Surrogate-model predictions

Calculations on P-6m2 NbN (10-10) on a P-3m1 Ni2In3 (0001) substrate with ML-estimated r2SCAN+rVV10 yield a work of separation of 1.15 J/m².
Calculations on P4_2/mnm CrO2 (100) on a Fd-3m MgRh2O4 (110) substrate with ML-estimated r2SCAN+rVV10 (remark: this method failed a lab check: work of separation) yield a work of separation of 2.84 J/m².
With ML-estimated r2SCAN+rVV10, we obtain for Pm-3m ThRh3 (110) on an I-42d CuInSe2 (110) substrate (remark: this method failed a lab check: work of separation) a work of separation of 2.66 J/m².
Calculations on Pm-3m HfRu(110) on P63/mmc Hf(0001) with ML-estimated r2SCAN+rVV10 yield a work of separation of 4.2 J/m².